ScSe/3C-SiC(001)
functional: ML-r2SCAN
specific interface energy γ$_{i}$: 1.56 J/m^2

monoclinic BaAs$_{2}$O$_{6}$ in C2/c, no. 15, arsenic-site carbon
functional: ML-HSE06
remark: further charges may be stable
(0/-) level relative to the valence band maximum: 1.57 eV

a-Ge$_{0.65}$As$_{0.19}$Ga$_{0.16}$
functional: an ML model of a learned potential
density: 4.88 g cm⁻³

tetragonal Sr$_{2}$Ir$_{3}$VAs$_{4}$ in P$\bar{4}$m2, no. 115
functional: ML-r2SCAN
K$_{0}$: 119 GPa

NiP3 on AlN(10-10)
functional: ML-r2SCAN
specific interface energy γ$_{i}$: 2.10 J/m^2

cubic InGa$_{7}$As$_{8}$ in F$\bar{4}$3m, no. 216, cesium interstitial
functional: an ML model of the study of a defect (r²SCAN, against HSE06's band edges)
remark: further charges may be stable
formation energy of the defect with the Fermi level at mid-gap, under growth conditions that favour it: 4.66 eV

CuAu(001)/Cs$_{2}$TeBr$_{6}$(100) Schottky contact
functional: ML-r²SCAN+rVV10 with HSE06 band edges
remark: this method failed a lab check
n-type Schottky barrier: 0.71 eV

hexagonal LaNi$_{2}$Cu$_{3}$(11$\bar{2}$1) slab in P6/mmm, no. 191
functional: ML-RPBE
RPBE adsorption energy of C: 2.31 eV

tetragonal SrZnAsF in P4/nmm, no. 129, strontium-site lithium
functional: ML-r²SCAN with HSE06 band edges
remark: further charges may be stable
(0/-) level relative to the valence band maximum: 0.03 eV

a-Ge$_{0.5}$As$_{0.34}$Te$_{0.16}$
functional: an ML model of a learned potential
density: 5.04 g cm⁻³

amorphous Sn68As32 oxide
functional: ML-r²SCAN+rVV10
remark: a learned potential made the glass
formation energy per atom (E$_{form}$): -1.67 eV per atom

cubic Mg$_{13}$Hg$_{4}$Al$_{12}$(1 0 0) slab in I$\bar{4}$3m, no. 217
functional: ML-r2SCAN
E$_{surf}$: 0.70 J/m^2

trigonal La$_{2}$O$_{3}$(0001) covered by Nb$_{5}$N$_{6}$(0001)
functional: ML-r²SCAN+rVV10
remark: this method failed a lab check
interface separation energy: 1.72 J/m^2

orthorhombic CsPr$_{2}$Li$_{3}$S$_{5}$ in Cmcm, no. 63, T = 300 K
functional: ML-r²SCAN+rVV10
lattice contribution to thermal conductivity in the isotopically pure limit: 2.17 W/(m·K)

orthorhombic BaLa$_{2}$O$_{4}$(0 1 1) slab in Cccm, no. 66, from the bulk band edges
functional: ML-HSE06
ionisation energy: 5.26 eV

Co$_{0.53}$Si$_{0.32}$Nb$_{0.15}$ metallic glass
functional: ML-r2SCAN
remark: a learned potential made the glass
formation energy per atom (E$_{form}$): -0.25 eV per atom

NbBO4 in I-4
functional: ML-HSE06
ε$_{inf}$: 2.71

Mg5Sc5Al3In2O20 in P2/m
functional: ML-HSE06 with spin-orbit coupling where it matters, over all directions
average electron effective mass: 0.58 m_0

monoclinic K$_{3}$LuH$_{6}$ in P2$_{1}$/c, no. 14
functional: ML-HSE06
formation energy from the elements: -0.33 eV per atom

tetragonal NbMo$_{2}$Co$_{6}$ in I4/mmm, no. 139
functional: ML-r2SCAN
formation energy from the elements: 0.09 eV per atom

La4TiN5 in I4/m, neutral N vacancy, N-rich
functional: ML-r2SCAN
formation enthalpy: 2.97 eV

C6Cr in R-3, (11-20) surface
functional: ML-r2SCAN
vacuum work function: 4.62 eV

orthorhombic Y$_{5}$Au$_{2}$Co$_{2}$(1 0 0) slab in Cmce, no. 64
functional: ML-r2SCAN
E$_{surf}$: 0.99 J/m^2

Al(111) coating on B-terminated aluminium diboride-structured NbB$_{2}$(0001)
functional: ML-r²SCAN+rVV10
remark: this method failed a lab check
work of interfacial separation per unit area: 2.72 J/m^2